# Machine-learning estimates for possibly hypothetical materials (not first-principles results)

Calculations on HfO₂(111) (baddeleyite structure) covered by Cd(0001) with ML-r²SCAN+rVV10 (remark: this method failed a lab check) yield an ideal work of separation (W_sep) of 0.5 J/m².
Calculations on Y2TeS2 (space group Immm) with ML-r²SCAN+rVV10 yield a CBM effective mass of 0.5 m₀.
With ML-r²SCAN+rVV10, we obtain for melt-quenched amorphous Zn₂₉.₃Ga₈Sn₇.₁O₅₅.₆ (remark: a learned potential made the glass) a gravimetric density of 5.8 g cm⁻³.
With ML-r2SCAN, we obtain for FeCo₂Zn (001) (space group Pnma, No. 62) an E_vac − E_F of 4.5 eV.
With ML-r²SCAN+U, we obtain for TiV₂O₄ (space group Pnma, No. 62) an incompressibility of 148 GPa.
Calculations on the In₀.₁₂₅Al₀.₁₈₇₅Ga₀.₆₈₇₅As/In₀.₅₆₂₅Ga₀.₄₃₇₅As₀.₆₈₇₅Sb₀.₃₁₂₅ interface, (001) orientation, at the in-plane lattice constant of GaAs with ML-HSE06 + SOC (remark: this method failed a lab check) yield a barrier height for electrons going from In₀.₁₂₅Al₀.₁₈₇₅Ga₀.₆₈₇₅As to In₀.₅₆₂₅Ga₀.₄₃₇₅As₀.₆₈₇₅Sb₀.₃₁₂₅ of -0.3 eV.
With ML-HSE06, we obtain for Ga₆Tc₃Sn₃Te₂Mo (space group P-4, No. 81) an estimated VBM–CBM gap of 0.2 eV.
Calculations on melt-quenched amorphous Ta₂₅.₆Al₄.₂O₇₀.₂ with ML-r²SCAN+rVV10 (remark: a learned potential made the glass) yield a formation energy of -3.0 eV atom⁻¹.
Calculations on the (321) surface of Cu4TeSe5 (space group I4/m) with ML-r²SCAN+rVV10 yield an E_vac − E_F of 5.2 eV.
With ML-r2SCAN, we obtain for Ba4SnC3 (space group P63/mmc) a rigidity modulus of 15 GPa.
With ML-r2SCAN, we obtain for K₈BaZnIn₁₂Ag (space group R3m, No. 160) a formation energy of -0.3 eV atom⁻¹.
With ML-r2SCAN, we obtain for YNi3 on InP(001) an interfacial energy of -0.8 J/m².
With ML-r2SCAN, we obtain for MgV₂O₆ (space group P-31m, No. 162) an effective mass (holes) of 2.0 m₀.
Calculations on AgMoNpO₆ (space group P-31c, No. 163) with ML-r2SCAN yield a formation energy of -2.1 eV atom⁻¹.
With ML-r²SCAN+rVV10 with HSE06 band edges, we obtain for Cs₂Se₃(010) [Cmc2₁]/Ba₂TiO₄(001) [P2₁/c] a barrier height for holes going from Cs₂Se₃ to Ba₂TiO₄ of 1.5 eV.
With ML-r2SCAN, we obtain for SrLu₂O₄ (space group Pnma, No. 62) an orientation-averaged linear expansion coefficient α(300 K) of 10 ppm/K.